Sc₅Re₂C₇ (Cmmm); ML-r2SCAN meta-GGA; estimated E_gap: 0.00 eV
non-crystalline silicon boron zirconium oxide (Si₀.₇₂B₀.₂₁Zr₀.₀₇O₁.₈₉₅); ML-r2SCAN+rVV10 (remark: a learned potential made the glass); formation energy per atom: -2.93 eV/atom
Ba₆Y₄Ge₉Pd₃O₂₄ (P3̄); ML-r2SCAN meta-GGA; m_e*: 2.30 m_e
amorphous La40Al33Si27 oxide; ML-r2SCAN meta-GGA (remark: a learned potential made the glass); static k value: 13.5
I dissolved in Ni at 500 K; ML-r2SCAN meta-GGA; Gibbs free energy of grain boundary segregation: -1.34 eV
Y₅Au₄In₄ (I4/m); ML-r2SCAN meta-GGA; K_0: 82 GPa
PuMgV₂O₈ (C2/m), (1 0 1̄) surface; ML-r2SCAN meta-GGA; ionisation energy: 7.32 eV
Ba2Rh2Ir3B4 (Fmmm); ML-r2SCAN meta-GGA; estimated E_gap: 0.00 eV